| crystal | space group | system | method | remark | result |
|---|---|---|---|---|---|
| BaCaSi | Pnma, No. 62 | Hᵢ | an ML model of the study of a defect (r²SCAN, against HSE06's band edges) | further charges may be stable | E_f(defect) at EF = (EV + EC)/2 for the most favorable chemical potentials 0.41 eV |
| Sc2S3 | P-1 | interstitial Li, in the growth that favours it most | ML-r²SCAN with HSE06 band edges | further charges may be stable | energy of defect formation with the Fermi level at the gap centre -0.71 eV |
| Zn₂Te₂As₃P | C2, No. 5 | v_Zn, under the most favorable growth conditions for the defect | ML-r²SCAN with HSE06 band edges | further charges may be stable | energy of defect formation with the Fermi level at the gap centre 0.73 eV |
| Be2SnSiAs4 | I-4 | Fe on Sn's site | an ML model of the study of a defect (r²SCAN, against HSE06's band edges) | further charges may be stable | E_f(defect) at EF = (EV + EC)/2 for the most favorable chemical potentials 1.09 eV |
| CaNb₂O₄ | Pbcm, No. 57 | Se_O, under the most favorable growth conditions for the defect | ML-r²SCAN with HSE06 band edges | further charges may be stable | energy of defect formation with the Fermi level at the gap centre 1.48 eV |
| YPSe₃S | P1̄, No. 2 | F_S, under the most favorable growth conditions for the defect | ML-r²SCAN+rVV10 with HSE06 band edges | further charges may be stable | energy of defect formation with the Fermi level at the gap centre 1.39 eV |
| BaCuSF | P4/nmm, No. 129 | Mg_Cu, under the most favorable growth conditions for the defect | ML-r²SCAN with HSE06 band edges | further charges may be stable | energy of defect formation with the Fermi level at the gap centre 1.81 eV |
| TiFeRuSi | F4̄3m, No. 216 | P_Si, under the most favorable growth conditions for the defect | ML-r²SCAN with HSE06 band edges | further charges may be stable | energy of defect formation with the Fermi level at the gap centre 1.81 eV |
| Zn₄Ta₂O₉ | P1̄, No. 2 | Hf_Ta, under the most favorable growth conditions for the defect | ML-r²SCAN with HSE06 band edges | further charges may be stable | energy of defect formation with the Fermi level at the gap centre 0.13 eV |
| CdMgTe2 | I-42d | Li on Mg's site, in the growth that favours it most | ML-r²SCAN+rVV10 with HSE06 band edges | further charges may be stable | energy of defect formation with the Fermi level at the gap centre 0.17 eV |
| Au₃₂TeS₁₅ | P4̄3m, No. 215 | Sᵢ, under the most favorable growth conditions for the defect | ML-r²SCAN with HSE06 band edges | further charges may be stable | energy of defect formation with the Fermi level at the gap centre 1.33 eV |
| NaCaSiO₃(OH) | P2₁, No. 4 | Li_Ca, under the most favorable growth conditions for the defect | ML-r²SCAN with HSE06 band edges | further charges may be stable | energy of defect formation with the Fermi level at the gap centre 0.46 eV |
| SrSn(PO₄)₂ | C2/c, No. 15 | Dy_Sr, under the most favorable growth conditions for the defect | ML-r²SCAN with HSE06 band edges | further charges may be stable | energy of defect formation with the Fermi level at the gap centre 0.55 eV |
| RbCa₂Ge₃O₈(OH) | P1̄, No. 2 | v_Rb, under the most favorable growth conditions for the defect | ML-r²SCAN with HSE06 band edges | further charges may be stable | energy of defect formation with the Fermi level at the gap centre 0.88 eV |
| GeS₂ | P4₂/nmc, No. 137 | Cl_S, under the most favorable growth conditions for the defect | ML-r²SCAN+rVV10 with HSE06 band edges | further charges may be stable | energy of defect formation with the Fermi level at the gap centre 1.04 eV |
| La3SnO6 | R-3 | interstitial B | an ML model of the study of a defect (r²SCAN, against HSE06's band edges) | further charges may be stable | E_f(defect) at EF = (EV + EC)/2 for the most favorable chemical potentials 3.55 eV |
| NaSmSe2 | R-3m | Sm on Na's site, in the growth that favours it most | ML-r²SCAN+rVV10 with HSE06 band edges | further charges may be stable | energy of defect formation with the Fermi level at the gap centre -1.63 eV |
| Al₇As₅Se₃ | Pmc2₁, No. 26 | v_Al, under the most favorable growth conditions for the defect | ML-r²SCAN+rVV10 with HSE06 band edges | further charges may be stable | energy of defect formation with the Fermi level at the gap centre 2.41 eV |
| Ca₆TiO₈ | C2, No. 5 | v_Ca, under the most favorable growth conditions for the defect | ML-r²SCAN with HSE06 band edges | further charges may be stable | energy of defect formation with the Fermi level at the gap centre 0.80 eV |
| Ca₂MgAs₂ | Cmc2₁, No. 36 | Se_As, under the most favorable growth conditions for the defect | ML-r²SCAN+rVV10 with HSE06 band edges | further charges may be stable | energy of defect formation with the Fermi level at the gap centre 0.39 eV |
| Mg2ZnSe2S | Cmc21 | Cl on Se's site, in the growth that favours it most | ML-r²SCAN with HSE06 band edges | further charges may be stable | energy of defect formation with the Fermi level at the gap centre 0.15 eV |
| Ca₆Al₄Pd₃O₁₈ | Cm, No. 8 | Cl_O, under the most favorable growth conditions for the defect | ML-r²SCAN with HSE06 band edges | further charges may be stable | energy of defect formation with the Fermi level at the gap centre 2.14 eV |
| Cu₂CdSiSe₂O₂ | C2, No. 5 | O_Se, under the most favorable growth conditions for the defect | ML-r²SCAN with HSE06 band edges | further charges may be stable | energy of defect formation with the Fermi level at the gap centre 1.24 eV |
| Si | Cmcm | Ge on Si's site, in the growth that favours it most | ML-r²SCAN with HSE06 band edges | further charges may be stable | energy of defect formation with the Fermi level at the gap centre 0.05 eV |